formula & symmetry & case & method & result \\
\hline
Ag2MgCl4 & Fd-3m, #227 & - & ML-DD-r2SCANH with spin-orbit coupling & offset of the lowest direct gap above the band gap computed with DD-r²SCANH 0.010 eV \\
K4Sm3Ge2Te8P2S7 & P212121 & - & ML-r2SCAN+rVV10 shifted to the HSE06 gap & long-wavelength refractive index 2.58 \\
RhAg24Sn7 & Imm2 & - & ML-r2SCAN meta-GGA & density of electronic states at εF 0.279 per eV per atom \\
Ba3LaV3Bi4O18(011) & Pbca, #61 & from the bulk band edges & ML-r2SCAN meta-GGA & conduction band minimum below the vacuum level 2.26 eV \\